Crystal; Symmetry; Case; Theory; Valence band maximum below the vacuum level [eV]
LuSc3Te6 (lutetium scandium telluride); Ia-3, #206; (111) face; ML-DFT-r2SCAN; 5.38